Estimates, from a fitted model

# ML-estimated bulk modulus [GPa]; ML-estimated volume per atom V₀ [Å³]; ML-estimated heat of formation [eV per atom]
SbHf2: 114 22 -0.65
H2WCO3SF3: 14.7 13.3 -1.52
Eu2GaSi2HO9: 131 11.6 -2.98
HfV12: 161 14.5 -0.05
Sr3Li4Ca6Si4O19: 93 12.3 -3.21
TbRh6O4: 199 12.6 -0.97
LaMg3CrSb3As2: 61 24 -0.66
V2Se: 108 15.2 -0.57
Zn2GeAs2: 62 21 -0.21
MgSc2O4: 166 11.7 -3.69
VCu5O6: 117 11.5 -1.16
TlNd(WO4)2: 111 14.1 -2.50
Mg2.97Zn0.03Bi2: 38.8 28 -0.32
Ti5Ge2.66Co0.34: 134 15.9 -0.68
Ag3Bi4Co3O18W2: 94 13.0 -1.39
Pr3LuP4O16: 130 12.3 -3.36